In0.9375Ga0.0625As/In0.1875Al0.8125As0.8125Sb0.1875 on In0.625Al0.375As(001) was studied in ML-HSE06 + SOC (remark: this method failed a lab check), where its electron barrier from the first layer into the second equals 1.04 eV.